Neural-network predictions for known or invented materials (not simulated directly):

When monolayer PbI2 on TiN(110) is calculated with ML-r2SCAN+rVV10 with HSE06 band edges (remark: this method failed a lab check), the barrier height Φ_Bn is 0.61 eV.
When MoTe2 monolayer contacted by Fe(100) is calculated with ML-r2SCAN+rVV10 with HSE06 band edges (remark: this method failed a lab check), the barrier height Φ_Bn is 0.48 eV.
When monolayer α-In2Se3 (octahedral In down) on AuAl2(111) is calculated with ML-r2SCAN+rVV10 with HSE06 band edges (remark: this method failed a lab check), the barrier height Φ_Bn is -0.44 eV.
We ran ML-r2SCAN+rVV10 with HSE06 band edges on SnSe2 monolayer contacted by ZrSiSe (remark: this method failed a lab check) and found that its barrier height Φ_Bn is 0.21 eV.
When BiOBr monolayer contacted by PdBi2 is calculated with ML-r2SCAN+rVV10 with HSE06 band edges (remark: this method failed a lab check), the barrier height Φ_Bn is -0.44 eV.
We ran ML-r2SCAN+rVV10 with HSE06 band edges on monolayer ZrS3 on VTe2 (remark: this method failed a lab check) and found that its barrier height Φ_Bn is 0.27 eV.
We ran ML-r2SCAN+rVV10 with HSE06 band edges on PdSe2 monolayer contacted by IrO2(110) (remark: this method failed a lab check) and found that its barrier height Φ_Bn is 1.27 eV.
We ran ML-r2SCAN+rVV10 with HSE06 band edges on h-BN monolayer contacted by Hf(10-10) (remark: this method failed a lab check) and found that its barrier height Φ_Bn is 1.85 eV.